compound & space group & method & remark & result \\
\hline
C2/m CuAl(001) on P63mc CdS(10-10) & - & ML-r²SCAN+rVV10 with HSE06 band edges & this method failed a lab check & n-SBH 0.32 eV \\
Cs9 S2 Sb3 Se1 Te9 & P1̄, No. 2 & ML-G0W0 with spin-orbit coupling & - & estimated energy band gap 2.49 eV \\